Surrogate-model predictions

At the estimated r2SCAN+rVV10 level, a TlBiS2(10-11)/RbHoS2(10-11) stack shows an interface separation energy of 0.89 J m⁻².
According to estimated r2SCAN+rVV10, a LaCd(110)/MnPt(001) stack has an interface separation energy of 2.81 J m⁻².
At the estimated r2SCAN+rVV10 level, Pnma Cr3C2(101) on P63/mmc Hf(0001) shows an interface separation energy of 5.07 J m⁻².
According to estimated r2SCAN+rVV10, a ZnIn2Te4(100)/ZnTe(110) stack has an interface separation energy of 0.23 J m⁻².
At the estimated r2SCAN+rVV10 level, a CuTe(001)/YSi(001) stack shows an interface separation energy of 0.94 J m⁻².
According to estimated r2SCAN+rVV10, a NbSe2(0001)/ZnSiN2(100) stack (remark: this method failed a lab check: work of separation) has an interface separation energy of 0.83 J m⁻².
According to estimated r2SCAN+rVV10, Ru(0001) in contact with TiB(101) (remark: this method has passed no lab check, and failed one on pairs that react) has a work of interfacial separation per unit area of 4.64 J m⁻².
According to estimated r2SCAN+rVV10, a Na(110)/Ba2ZnAs2(010) stack (remark: this method failed a lab check: work of separation) has an interface separation energy of 0.35 J m⁻².
At the estimated r2SCAN+rVV10 level, a CuS(0001)/Ta5Ge3(110) stack shows an interface separation energy of 3.41 J m⁻².
At the estimated r2SCAN+rVV10 level, R-3m Ca2AsI(10-14) on Fm-3m SnTe(100) shows an interface separation energy of 0.89 J m⁻².
According to estimated r2SCAN+rVV10, Pm-3m ScPt(111) on P-1 In4Sn3O12(001) (remark: this method failed a lab check: work of separation) has an interface separation energy of 3.45 J m⁻².
At the estimated r2SCAN+rVV10 level, an As2Te3(001)/Li2CeP2(0001) stack shows an interface separation energy of 0.44 J m⁻².
At the estimated r2SCAN+rVV10 level, a LuMg(111)/SiC(111)B [F-43m] stack (remark: this method failed a lab check: work of separation) shows an interface separation energy of 3.78 J m⁻².
According to estimated r2SCAN+rVV10, a Ti3Al(10-10)/tetragonal MoO2(100) stack has an interface separation energy of 4.21 J m⁻².
At the estimated r2SCAN+rVV10 level, a Cu(111)/FeGa3(101) stack (remark: this method failed a lab check: work of separation) shows an interface separation energy of 2.75 J m⁻².
According to estimated r2SCAN+rVV10, Na(110) in contact with Sc2Si2O7(110) (remark: this method failed a lab check: a work of adhesion's change between two substrates) has a work of interfacial separation per unit area of 0.53 J m⁻².
At the estimated r2SCAN+rVV10 level, a Nb3B4(001)/Ti2GaN(10-10) stack shows an interface separation energy of 3.26 J m⁻².
At the estimated r2SCAN+rVV10 level, a TiSe(10-10)/Rb2Se3(010) stack (remark: this method failed a lab check: work of separation) shows an interface separation energy of 0.56 J m⁻².
At the estimated r2SCAN+rVV10 level, I41/amd Sn(110) on R3c LiNbO3(11-20) (remark: this method failed a lab check: work of separation) shows an interface separation energy of 0.45 J m⁻².
According to estimated r2SCAN+rVV10, I4/mmm MoSi2(001) on P213 PdGa(100) has an interface separation energy of 2.57 J m⁻².
At the estimated r2SCAN+rVV10 level, C2/c Cu6Sn5(001) on Pnnm CuSe2(010) shows an interface separation energy of 1.17 J m⁻².
At the estimated r2SCAN+rVV10 level, Zr(0001) in contact with ε-TaN-structured TaN(10−11) (remark: this method has passed no lab check, and failed one on pairs that react) shows a work of interfacial separation per unit area of 4.38 J m⁻².
According to estimated r2SCAN+rVV10, a Pd(110)/CsPbF3(110) stack (remark: this method failed a lab check: work of separation) has an interface separation energy of 0.92 J m⁻².
According to estimated r2SCAN+rVV10, a PrCd(110)/LaRu2(110) stack has an interface separation energy of 3.23 J m⁻².
According to estimated r2SCAN+rVV10, P63/mmc Hf(10-10) on Ccce AuSn4(010) has an interface separation energy of 2.73 J m⁻².
According to estimated r2SCAN+rVV10, a Nb2Se3(10-1)/V3Sb(100) stack has an interface separation energy of 1.85 J m⁻².
At the estimated r2SCAN+rVV10 level, a Cu3Ge(001)/Ag(110) stack shows an interface separation energy of 2.31 J m⁻².
According to estimated r2SCAN+rVV10, P63/mmc Zn(0001) on C2/m BaBiO3(10-1) (remark: this method failed a lab check: work of separation) has an interface separation energy of 1.57 J m⁻².
According to estimated r2SCAN+rVV10, I-43d Cu15Si4(110) on P213 OsSi(110) (remark: this method failed a lab check: work of separation) has an interface separation energy of 3.39 J m⁻².
At the estimated r2SCAN+rVV10 level, an AlGa3N4(010) [wurtzite (11-20)]/AgCoO2(0001) stack shows an interface separation energy of 2.03 J m⁻².
According to estimated r2SCAN+rVV10, La(111) in contact with Si-ended Mo3Si(110) (remark: this method has passed no lab check, and failed one on pairs that react) has a work of interfacial separation per unit area of 2.88 J m⁻².
According to estimated r2SCAN+rVV10, Pb(001) in contact with MoO2(100) (remark: this method has passed no lab check, and failed one on pairs that react) has a work of interfacial separation per unit area of 0.66 J m⁻².